# Machine-learning estimates for materials that may not exist (not first-principles results)

MgGe2S3 (121) surface (Pnma); ML-DFT (r2SCAN); ionization energy: 5.17 eV
Na5V2AuO8 (11-2) surface (C2/m); ML-DFT (r2SCAN); ionization energy: 4.70 eV
CdBe2Se3 (Cmc21), (111) surface; ML-r2SCAN+rVV10; ionization energy: 6.23 eV
SO2 (Pnma), (001) surface; ML-DFT (r2SCAN); ionization energy: 8.25 eV
CdZnSeS (101) surface (Pca21); ML-r2SCAN+rVV10; ionization energy: 6.08 eV
SrMo2O6 (11-1) surface (C2/m); ML-DFT (r2SCAN); ionization energy: 5.10 eV
MgSi2Se5 (201) surface (P21); ML-r2SCAN+rVV10; ionization energy: 5.91 eV
Sb(SeO3)Cl (100) surface (Pnma); ML-r2SCAN+D4; ionization energy: 7.09 eV